Estimated by a model fitted to DFT

compound	space group	system	method	result
monoclinic HfO2	P21/c	C on Hf's site next to Sn on Hf's site	ML-estimated HSE06	binding energy (positive if they attract) (C_Hf(+2) + Sn_Hf(0) → C_Hf–Sn_Hf(+2)) 0.5 eV
wurtzite BeO	-	defect pair of beryllium-site carbon and an oxygen-site vacancy	ML-estimated HSE06	binding energy (positive if they attract) (C_Be(+2) + v_O(0) → C_Be–v_O(+2)) 2.03 eV
2H-MoS2	P63/mmc	Mn on Mo's site next to Se on S's site	ML-estimated HSE06	binding energy (positive if they attract) (Fermi level at the conduction band's bottom) -0.01 eV
monoclinic Ga₂O₃	-	defect pair of gallium-site beryllium and gallium-site antimony	ML-estimated HSE06	binding energy (positive if they attract) (Be_Ga(-1) + Sb_Ga(0) → Be_Ga–Sb_Ga(-1)) 0.27 eV